Surrogate-model predictions

monoclinic HfO₂ in P2₁/c, #14, C–Li defect pair (CHf–LiHf) | ML-predicted HSE06 | association energy (isolated defects minus complex) for C_Hf⁰ + Li_Hf⁻³ ⇌ (C_Hf–Li_Hf)⁻³: 1.05 eV
4H-SiC, Cl–S defect pair (ClC–SC) | ML-estimated HSE06 | association energy (isolated defects minus complex) for Cl_C⁺² + S_C⁺² ⇌ (Cl_C–S_C)⁺⁴: -1.61 eV
wurtzite AlN in P63mc, La on Al's site next to Ta on Al's site | surrogate HSE06 | association energy (isolated defects minus complex) for La_Al⁰ + Ta_Al⁺² ⇌ (La_Al–Ta_Al)⁺²: 0.26 eV
monoclinic ZrO₂, Ni–Re defect pair (NiZr–ReZr) | surrogate HSE06 (remark: shallow levels aren't counted) | charge-state transition level (-1/-2) under the CBM: 1.13 eV